| Compound | Space group | Case | Theory | Remark | Formation energy (charge +1, Fermi level at VBM) [eV] |
|---|---|---|---|---|---|
| AgSbP2Se6 | No. 148 | chlorine atom occupying a selenium lattice site, in the growth that favours it most | ML-r²SCAN+rVV10 with HSE06 band edges | further charges may be stable | 0.20 |
| ScN (scandium nitride) | No. 186 | sulfur atom occupying a nitrogen lattice site, in the growth that favours it most | ML-r²SCAN with HSE06 band edges | further charges may be stable | -1.31 |
| ordered Cd0.5Zn0.5Te | No. 115 | nitrogen atom occupying a tellurium lattice site, in the growth that favours it most | ML-r²SCAN+rVV10 with HSE06 band edges | further charges may be stable | 3.79 |
| Li3P (lithium phosphide) | No. 194 | nitrogen atom occupying a phosphorus lattice site, in the growth that favours it most | ML-r²SCAN with HSE06 band edges | further charges may be stable | 1.32 |
| GaNaS2 | No. 122 | interstitial sulfur, in the growth that favours it most | ML-r²SCAN with HSE06 band edges | further charges may be stable | 0.57 |
| SrAl4O7 (strontium dialuminate) | No. 15 | sulfur atom occupying an oxygen lattice site, in the growth that favours it most | ML-r²SCAN with HSE06 band edges | further charges may be stable | 0.28 |
| AgCuS (silver copper sulfide) | No. 62 | fluorine atom occupying a sulfur lattice site, in the growth that favours it most | ML-r²SCAN with HSE06 band edges | further charges may be stable | 1.04 |
| Ba2SiSe4 | P21/m | F on Se's site, in the growth that favours it most | ML-r²SCAN+rVV10 with HSE06 band edges | further charges may be stable | -0.25 |